Approximate values from a learned model for known or invented materials (not simulated directly):

## junction between Al<sub>0.25</sub>Ga<sub>0.75</sub>As<sub>0.5625</sub>Sb<sub>0.4375</sub> and In<sub>0.75</sub>Ga<sub>0.25</sub>As<sub>0.5</sub>P<sub>0.5</sub> on a (110) InP substrate
ML-HSE06 + SOC results
remark: this method failed a lab check
conduction band offset ΔE<sub>c</sub> (positive if lower in the first layer): -0.5 eV

## V2WN2 (P4/mbm), (201) surface
an ML model of the study of adsorption in HSE06+D4 (starting from r2SCAN's structures) results
HSE06-D4 adsorption energy of CO: -2.3 eV